Neural-network predictions for materials that may not exist.

Q: What does ML-r2SCAN+U give for Zn₂Fe₃Sb(PO₄)₆ (P1, #1)?
A: The effective hole mass is 6.2 m₀.

Q: What does ML-r²SCAN give for Sr₄Sm₂Cu₂O₉ (P4̄n2, #118)?
A: The effective hole mass is 0.86 m₀.